Surrogate-model predictions

hexagonal MoP(10-10) on top of monoclinic HgCdO2(11-1); ML-estimated r2SCAN+rVV10 (remark: this method failed a lab check: work of separation); work of interfacial separation: 1.46 J/m^2
P6/mmm SrPd5(11-21) on Immm Nb3B4(001); ML-estimated r2SCAN+rVV10; work of interfacial separation: 3.89 J/m^2
cubic TiW(111) [bcc (111)] on top of cubic PtP2(100); ML-estimated r2SCAN+rVV10 (remark: this method failed a lab check: work of separation); work of interfacial separation: 4.02 J/m^2
rhombohedral Bi(01-12) on top of orthorhombic GeAsSe(001); ML-estimated r2SCAN+rVV10 (remark: this method failed a lab check: work of separation); work of interfacial separation: 0.27 J/m^2
cubic RuAl(100) on top of tetragonal Hf3Ge(100); ML-estimated r2SCAN+rVV10; work of interfacial separation: 5.9 J/m^2
hexagonal Nb2GaC(0001) on top of cubic ScPt3(110); ML-estimated r2SCAN+rVV10; work of interfacial separation: 5.51 J/m^2
tetragonal CoSn2(101) on top of orthorhombic VB(111); ML-estimated r2SCAN+rVV10; work of interfacial separation: 2.69 J/m^2
cubic MgAu(111) on top of TiSi2(001) (Fddd); ML-estimated r2SCAN+rVV10; work of interfacial separation: 2.35 J/m^2
Fm-3m Rh(100) on Fm-3m HfC(100); ML-estimated r2SCAN+rVV10; work of interfacial separation: 3.77 J/m^2
HfO2(010) (Pbca) on top of cubic LiBr(110); ML-estimated r2SCAN+rVV10; work of interfacial separation: 1.42 J/m^2
cubic Ni3Ge(111) on top of face-centered cubic Rh(100); ML-estimated r2SCAN+rVV10; work of interfacial separation: 4.43 J/m^2
Zr(0001)/Al-terminated Ti2AlC(0001) (211 MAX type) stack; ML-estimated r2SCAN+rVV10 (remark: this method has passed no lab check, and failed one on pairs that react); work of separation (WoS): 3.38 J/m^2
hexagonal BaNiO3(10-10) on top of tetragonal Sr4As2O(101); ML-estimated r2SCAN+rVV10; work of interfacial separation: 1.28 J/m^2
hexagonal Ho(10-10) on top of orthorhombic GaO2H(100); ML-estimated r2SCAN+rVV10 (remark: this method failed a lab check: work of separation); work of interfacial separation: 2.52 J/m^2
P4/mmm TaRu(101) on P4/mmm FeNi(001); ML-estimated r2SCAN+rVV10; work of interfacial separation: 5.08 J/m^2
P63/mmc WB2(0001) on P42/mnm RuO2(101); ML-estimated r2SCAN+rVV10; work of interfacial separation: 4.97 J/m^2
tetragonal Bi2O2Se(103) on top of orthorhombic Au2O3(110); ML-estimated r2SCAN+rVV10; work of interfacial separation: 2.17 J/m^2
Zr(0001)/Mo2C(101) (ζ-Fe2N type) stack; ML-estimated r2SCAN+rVV10 (remark: this method has passed no lab check, and failed one on pairs that react); work of separation (WoS): 4.65 J/m^2
Be(0001)/LiF(110) (rock salt type) stack; ML-estimated r2SCAN+rVV10 (remark: this method failed a lab check: a work of adhesion's change between two substrates); work of separation (WoS): 0.55 J/m^2
tetragonal TaMoN(001) on top of orthorhombic HfSi2(021); ML-estimated r2SCAN+rVV10; work of interfacial separation: 1.57 J/m^2
Hf(0001)/PbO(001) (litharge type) stack; ML-estimated r2SCAN+rVV10 (remark: this method failed a lab check: a work of adhesion's change between two substrates); work of separation (WoS): 0.88 J/m^2
cubic LaPb3(111) on top of cubic K2PtCl6(111); ML-estimated r2SCAN+rVV10 (remark: this method failed a lab check: work of separation); work of interfacial separation: 0.78 J/m^2
tetragonal TiSb2(101) on top of tetragonal Hf3Ge(100); ML-estimated r2SCAN+rVV10; work of interfacial separation: 2.9 J/m^2
hexagonal Co(10-11) on top of 3C-Ag(111); ML-estimated r2SCAN+rVV10; work of interfacial separation: 2.61 J/m^2
tetragonal CuAu(101) on top of orthorhombic Nb2B3(111); ML-estimated r2SCAN+rVV10; work of interfacial separation: 2.81 J/m^2
Im-3m Ta(110) on I-42d CuInSe2(101); ML-estimated r2SCAN+rVV10 (remark: this method failed a lab check: work of separation); work of interfacial separation: 2.67 J/m^2
P42/mnm IrO2(110) on F-43m CdTe(110); ML-estimated r2SCAN+rVV10 (remark: this method failed a lab check: work of separation); work of interfacial separation: 1.41 J/m^2
cubic ScPd3(110) on top of rhombohedral Zr3O(0001); ML-estimated r2SCAN+rVV10; work of interfacial separation: 4.48 J/m^2
tetragonal NbAs(103) on top of trigonal Ag2F(01-11); ML-estimated r2SCAN+rVV10; work of interfacial separation: 1.38 J/m^2
monoclinic Ir4Si5(001) on top of orthorhombic CuSe2(010); ML-estimated r2SCAN+rVV10; work of interfacial separation: 1.49 J/m^2
R-3m RbErO2(0001) on R-3m Al4C3(0001); ML-estimated r2SCAN+rVV10; work of interfacial separation: 0.3 J/m^2
tetragonal NbP(101) on top of cubic NbC(100); ML-estimated r2SCAN+rVV10; work of interfacial separation: 2.18 J/m^2